Read every value below as a machine-learned estimate of what the stated method would give, not as a calculation or measurement. Some random noise has been added.

The ML-hybrid DFT (HSE06) functional places the binding energy (positive if they attract) (between neutral defects) for the gallium-germanium pair (GaSi–GeSi) in beta-silicon nitride at 0.8 eV.
The table lists the ML-DFT (r2SCAN) work of adhesion (energy per area to part the interface into relaxed surfaces, leaving the impurity where the energy is lower) for Pt (111) on B-terminated ReB₂ (0001) (rhenium diboride type) with Cl at 0.57 monolayer coverage between them (remark: not checked against measurements) as 0.3 J/m².
The value we adopt for the ML-DFT (r2SCAN) minimum segregation energy (interface minus semiconductor interior, at the most favourable site) of an interstitial Ag atom at the interface of Ge (100) with an overlayer of FeGe (FeSi type) (remark: an idealized interface) is about -1.67 eV.
Here the binding energy (positive if they attract) (between neutral defects) for a pair made of an interstitial gold atom and a substitutional carbon impurity in Si is given by ML-hybrid DFT (HSE06) as 0.5 eV.
Question: For the WB/Si (100) interface with Mg on the Si sublattice (remark: an idealized interface), what is the segregation energy (energy change on moving the dopant from inside the semiconductor to its most stable interface site) in ML-DFT (r2SCAN)? Answer: -3.89 eV.
The ML-DFT (r2SCAN) value of the best-site segregation energy (interface minus semiconductor interior) for the F interstitial at an interface site in the AuGa/Ge (110) stack (remark: an idealized interface) is -1.16 eV.
The ML-DFT (r2SCAN) prediction for the interfacial work of separation (both surfaces relaxed, impurity retained by the one that binds it more strongly) of B-terminated ScB₂ (112̄1) (aluminium diboride type) coated with Cd (0001), with N at an areal density of 11.9 nm^-2 at the boundary (remark: not checked against measurements) is 0.29 J/m².
When a defect pair of an interstitial C atom and an interstitial Cu atom in Ge is treated with ML-hybrid DFT (HSE06), the binding energy of the complex (neutral defects, positive = bound) is 1.30 eV.
For a system consisting of the Rh/Si (100) interface with Mg substituting for Si (remark: an idealized interface), the ML-DFT (r2SCAN) segregation energy per dopant atom is -2.4 eV.
Result for In on Si's site next to interstitial Cu in zinc-blende SiGe (F-43m, an ordered alloy), ML-hybrid DFT (HSE06) level, binding energy for neutral pair from neutral constituents (positive if bound): 1.34 eV.
For a substitutional Ru impurity at the B site next to an interstitial Fe atom in cubic boron monoarsenide, the binding energy E_b (neutral defects, isolated defects minus complex) expected from ML-hybrid DFT (HSE06) is 0.6 eV.
Here the binding energy (positive if they attract) (between neutral defects) for a substitutional titanium impurity paired with a substitutional titanium impurity in Si is given by ML-hybrid DFT (HSE06) as 1.88 eV.
This section concerns the F(O)–V(O) center in rutile (titanium dioxide), whose pair binding energy for neutral defects (energy released on pairing) in ML-hybrid DFT (HSE06) is -0.2 eV.
ML-DFT (r2SCAN) puts the segregation energy (minimum dopant energy over interface sites minus its energy within the semiconductor) for one Cl atom in an interstitial position at the Ga₂O₃/Si (100) interface (remark: an idealized interface; a learned potential made the glass) at -2.4 eV.
Property: association energy (neutral defects, isolated defects minus complex); system: the Ta_Ge–Sn_Si complex in zincblende SiGe (alloy with ordered site occupancy); ML-hybrid DFT (HSE06) value: about 0.87 eV.
Applied to the complex formed by a silicon substitutional on fluorine and a sodium substitutional on calcium in cubic calcium fluoride, ML-hybrid DFT (HSE06) gives the binding energy of the complex (positive if bound) for neutral defects as 3.4 eV.
For N on O's site next to interstitial Mo in tetragonal SrTiO3 (I4/mcm), ML-hybrid DFT (HSE06) gives the pairing energy for neutral defects (positive means attraction) as 3.22 eV.
